# ML estimates for materials that may not exist (not simulated directly)

Er2Au5F21 [P-1] was studied in ML-r2SCAN, where its m*_DOS (electrons) equals 11 mₑ. Within ML-r2SCAN, BeHgS2 [P3m1] is found to have a maximum longitudinal g coefficient of 52 mV m/N. Within ML-r2SCAN, V4SiB2P [P-6m2] is found to have a bulk modulus −V(∂P/∂V) of 212 GPa. Ca4Ru3O10 [Cmce] was studied in ML-r2SCAN, where its C33 equals 285 GPa. CaSc4Pt5 [P4/mmm] was studied in ML-r2SCAN, where its formation energy per atom including spin-orbit coupling equals -1.2 eV atom⁻¹. Ra8Ca3ZnTe4O24 [Imm2] (for T = 300 K) was studied in ML-r2SCAN, where its percent of heat-carrying phonon scattering due to four-phonon processes equals 19. Within ML-r2SCAN, Sc2Au5Mn [Cmcm] is found to have a spectral position of the reflectivity minimum of 459 nm. V2W5 [C2/m] was studied in ML-r2SCAN, where its Re(ε) at 633 nm equals -1. Within ML-r2SCAN+rVV10, Y4ZrSb5 [I4/m] is found to have a C66 of 50 GPa. Y3Pd7Au2 [P2/m] was studied in ML-r2SCAN, where its transverse elastic wave velocity v_t equals 2.1 km/s. Within ML-r2SCAN, SrCdF4 [R-3m] (for T = 300 K) is found to have a frequency below which phonons contribute 90% of κ_L of 185 cm-1. TlF3 [Pnma] was studied in ML-r2SCAN, where its bulk modulus −V(∂P/∂V) equals 80 GPa. Na2Hg(CO3)2 [R-3] was studied in ML-r2SCAN shifted to the HSE06 gap, where its Abbe coefficient equals 29. Within ML-r2SCAN, RhCoAs [P-62m] is found to have a widest phononic band gap of 3 cm-1. Pd(NH3)2Se4 [P21] was studied in ML-r2SCAN+rVV10, where its predicted volumetric deformation potential of the energy gap equals 1.9 eV. Within ML-r2SCAN+rVV10, BiPtO3 [P3] is found to have a cohesive energy of the solid of 4.4 eV atom⁻¹. Ca8RhPt2 [Cm] was studied in ML-r2SCAN, where its theoretical density equals 4.1 g/cm³. Within ML-r2SCAN+rVV10, TaTe3 [Cmcm] is found to have a minimum plasma frequency of 1.4 eV. Within ML-r2SCAN, CaAg6Al4 [P-6m2] is found to have a Re(ε) at 633 nm of -13. Within ML-r2SCAN+U, CdVO3 [P21/c] is found to have a V/N of 12 A^3/atom. BeAlSiO3N [P63/m] was studied in ML-r2SCAN shifted to the HSE06 gap, where its lowest photon energy with direct absorption coefficient α_dir ≥ 10 μm⁻¹ equals 7.9 eV. Within ML-r2SCAN, PdGa2Sn [P21/m] is found to have a cohesive energy of the solid of 3.5 eV atom⁻¹. Within ML-r2SCAN shifted to the HSE06 gap, MgCdSe2 [Pmc21] is found to have an index of refraction along c at a wavelength of 589 nm of 2.4. Mg8Fe3Sn4Pt3 [P1] was studied in ML-r2SCAN, where its imaginary permittivity ε″ at 633 nm equals 21. Within ML-r2SCAN, Er2Mn3Co4B6 [R-3m] (remark: 4f moments left out) is found to have a spin polarization ratio at the Fermi energy (absolute value) of 1 %. Within ML-r2SCAN, Ba6RhPd3 [P21/c] is found to have a Re(ε) at 633 nm of 1. Within ML-r2SCAN+rVV10, CsLiHgBr4 [P21/m] is found to have a formation energy per atom including spin-orbit coupling of -1.3 eV atom⁻¹. Mn6SiNi3P2 [P63mc] was studied in ML-r2SCAN, where its Re(ε) at 633 nm equals 3. Within ML-r2SCAN, Sr16Ti16Te47Se [Fmm2] is found to have a net spin moment of 0.00 μB per atom. ZrZn2Si [P4/mmm] was studied in ML-r2SCAN, where its interband part of Im ε(ω) at a photon energy of 0.75 eV equals 16. As6In2OF [I4/mmm] was studied in ML-r2SCAN, where its product of resistivity and electron mean free path along the most favourable axis equals 20 ×10⁻¹⁶ Ω m². Within ML-HSE06, CrVTiO5 [C2/c] is found to have a predicted minimum vertical gap between the valence and conduction bands of 2.3 eV.